Estimates, from a fitted model

For each compound: ML-estimated enthalpy of formation [eV/atom]; ML-estimated thermal conductivity k [W/(m K)]; ML-estimated Debye characteristic temperature [K]
Co2MgO6Sr: -1.94 3.12 440
Li3NO3W: -1.96 3.08 390
RbSe: -1.09 0.84 150
Al4LaO12TaZn2: -3.13 2.61 560
Cd2Si: 0.02 7.4 270
CeCs6F21Te3: -2.85 0.65 160
F2Sm: -3.92 5.3 320
cesium selenide: -1.32 0.78 110